According to ML-r2SCAN on a learned potential's paths, migration of the Mg vacancy in triclinic MgSi$_2$O$_5$ [P-1, triclinic] (ion charge: 2, path: the easiest) has an E$_{mig}$ of 2.42 eV.

According to ML-r2SCAN+U, triclinic Ni$_7$Ga$_2$S$_{10}$ [P-1, triclinic] has an estimated E$_{gap}$ of 0.34 eV.

According to ML-DFT-HSE06, trigonal AgPdIO$_6$ [P312, trigonal] has an estimated E$_{gap}$ of 1.76 eV.

At the ML-DFT-r2SCAN level, tetragonal Ti$_2$MnPt$_3$ [P4/mmm, tetragonal] shows an estimated E$_{gap}$ of 0.00 eV.

According to ML-r2SCAN+rVV10, ScPN [P31] has an estimated E$_{gap}$ of 0.17 eV.

According to ML-RPBE, an orthorhombic Ca$_2$MgAu$_2$(001) slab [Immm, orthorhombic] has an adsorption energy of atomic oxygen at the GGA-RPBE level of -1.45 eV.

At the ML-DFT-r2SCAN level, amorphous Al75Y14P11 oxide (remark: a learned potential made the glass) shows a DC dielectric constant of 9.0.

At the ML-DFT-r2SCAN level, a triclinic Ba$_2$SrCa$_3$Pb$_6$O$_{18}$(001) slab [P-1, triclinic] shows a γ$_{surf}$ of 0.88 J/m².

According to ML-DFT-r2SCAN, glassy Si$_{0.75}$Y$_{0.2}$Al$_{0.05}$O$_x$ (remark: a learned potential made the glass) has a form. energy of -3.09 eV/atom.

According to ML-RPBE, the (110) surface of NiAl3Ge3 [Cmcm] has an adsorption energy of atomic oxygen at the GGA-RPBE level of -0.94 eV.

According to ML-HSE06+SOC, GaAsP (P fraction 0.5)/GaAsP (P fraction 0.1875), (001) orientation, at the in-plane lattice constant of GaAs (remark: this method failed a lab check) has a conduction band discontinuity ΔE$_c$ (positive if higher in GaAs$_{0.8125}$P$_{0.1875}$) of -0.17 eV.

At the ML-DFT-r2SCAN level, a triclinic Bi$_2$NbO$_5$(1-10) slab [P-1, triclinic] shows a γ$_{surf}$ of 0.42 J/m².